Machine-learning estimates, not calculations

cubic TaC(100) grown on TiO$_2$(110) (P4$_2$/mnm) by ML-estimated r2SCAN+rVV10 (remark: this method failed a lab check: work of separation) => work of separation per unit area 0.9 J/m²
orthorhombic Ru$_2$Si(100) grown on W(111) (Pm-3n) by ML-estimated r2SCAN+rVV10 => work of separation per unit area 7.2 J/m²
Ir(111)/fluorite-structured BaF$_2$(111) interface by ML-estimated r2SCAN+rVV10 (remark: this method failed a lab check: a work of adhesion's change between two substrates) => interface separation energy 0.6 J/m²
tetragonal WO$_3$(001) grown on cubic La$_2$Sn$_2$O$_7$(100) by ML-estimated r2SCAN+rVV10 => work of separation per unit area 1.2 J/m²
cubic PdSb$_2$(100) grown on cubic Al(100) by ML-estimated r2SCAN+rVV10 => work of separation per unit area 1.3 J/m²
F-43m GaN(110) on Pnnm InS(010) by ML-estimated r2SCAN+rVV10 => work of separation per unit area 1.8 J/m²
R-3m PtCoO2(01-12) on P63/mmc MoS2(0001) by ML-estimated r2SCAN+rVV10 (remark: this method failed a lab check: work of separation) => work of separation per unit area 0.7 J/m²
R-3m Cs2O(0001) on Pca21 ZrO2(100) by ML-estimated r2SCAN+rVV10 => work of separation per unit area 0.5 J/m²
cubic FeNi$_3$(100) grown on cubic BeTe(100) by ML-estimated r2SCAN+rVV10 (remark: this method failed a lab check: work of separation) => work of separation per unit area 2.1 J/m²
hexagonal Tm(10-10) grown on orthorhombic Ni$_2$Ge(100) by ML-estimated r2SCAN+rVV10 => work of separation per unit area 3.6 J/m²
hexagonal NbAu$_2$(11-20) grown on hexagonal RhTe(10-10) by ML-estimated r2SCAN+rVV10 => work of separation per unit area 2.2 J/m²
R-3m Sr3V2O8(01-12) on Pnma BeAl2O4(100) by ML-estimated r2SCAN+rVV10 => work of separation per unit area 1.9 J/m²
TiN(001)/scheelite-structured PbWO$_4$(001) interface by ML-estimated r2SCAN+rVV10 (remark: this method failed a lab check: a work of adhesion's change between two substrates) => interface separation energy 1.2 J/m²
Al$_3$Sc(111)/rock salt-structured KBr(001) interface by ML-estimated r2SCAN+rVV10 (remark: this method failed a lab check: a work of adhesion's change between two substrates) => interface separation energy 0.3 J/m²
tetragonal NbP(001) grown on hexagonal YSi$_2$(11-20) by ML-estimated r2SCAN+rVV10 => work of separation per unit area 3.2 J/m²
Na(110)/orthorhombic perovskite-structured LaGaO$_3$(120) interface by ML-estimated r2SCAN+rVV10 (remark: this method failed a lab check: a work of adhesion's change between two substrates) => interface separation energy 0.9 J/m²
cubic Cu$_3$NbSe$_4$(100) grown on cubic HgF$_2$(110) by ML-estimated r2SCAN+rVV10 => work of separation per unit area 0.7 J/m²
I4/mmm WSi2(101) on P63mc ZnO(0001)A by ML-estimated r2SCAN+rVV10 (remark: this method failed a lab check: work of separation) => work of separation per unit area 2.2 J/m²
rhombohedral Sb(0001) grown on tetragonal ZrO$_2$(001) by ML-estimated r2SCAN+rVV10 (remark: this method failed a lab check: work of separation) => work of separation per unit area 0.4 J/m²
rhombohedral LaCuO$_2$(01-12) grown on tetragonal YPO$_4$(110) by ML-estimated r2SCAN+rVV10 => work of separation per unit area 0.8 J/m²
cubic FeNi$_3$(100) grown on orthorhombic MgTi$_2$O$_5$(110) by ML-estimated r2SCAN+rVV10 (remark: this method failed a lab check: work of separation) => work of separation per unit area 1.7 J/m²
cubic AuZn(110) grown on orthorhombic MgGeN$_2$(010) by ML-estimated r2SCAN+rVV10 (remark: this method failed a lab check: work of separation) => work of separation per unit area 1.8 J/m²
cubic TiC(100) grown on cubic ZrCoBi(100) by ML-estimated r2SCAN+rVV10 (remark: this method failed a lab check: work of separation) => work of separation per unit area 2 J/m²
rhombohedral SrSn$_2$As$_2$(0001) grown on cubic InAs(111)A by ML-estimated r2SCAN+rVV10 (remark: this method failed a lab check: work of separation) => work of separation per unit area 0.7 J/m²